Estimates, from a fitted model

For each compound: ML-estimated formation enthalpy [eV/at.]; ML-estimated Young's modulus [GPa]
Ga2Sr4O7 | -2.84 121
K6Te10O33 | -1.35 118
LiCo0.8Mn0.2O2.058 | -1.79 199
ZrSr4N4 | -1.12 87
Ga2K7F13 | -3.09 44.6
Na2PdBr4 | -1.27 20.2
Ga21Se8 | -0.34 71